# Learned estimates of DFT results for possibly hypothetical materials

1. Cu3Se2/BAs(001) Schottky contact: ML-r²SCAN with HSE06 band edges (remark: this method failed a lab check) φBn 1.3 eV
2. VGe2/3C-SiC(100) Schottky contact: ML-r²SCAN with HSE06 band edges (remark: this method failed a lab check) φBn 0.4 eV
3. Lu3Si5/α-Ga2O3(0001) Schottky contact: ML-r²SCAN with HSE06 band edges (remark: this method failed a lab check) φBn 0.0 eV
4. CrB/CdS(10-10) Schottky contact: ML-r²SCAN with HSE06 band edges (remark: this method failed a lab check) φBn 0.1 eV
5. CoGa3/Si(100) Schottky contact, with In segregated at the interface: ML-r²SCAN with HSE06 band edges (remark: this method failed a lab check) φBn 0.5 eV
6. YIn/BAs(001) Schottky contact: ML-r²SCAN with HSE06 band edges (remark: this method failed a lab check) φBn 1.1 eV
7. YRh2/ZnSe(001) Schottky contact: ML-r²SCAN with HSE06 band edges (remark: this method failed a lab check) φBn 0.6 eV
8. Cu2Sb/AlGaN2(0001) Schottky contact: ML-r²SCAN with HSE06 band edges (remark: this method failed a lab check) φBn 1.6 eV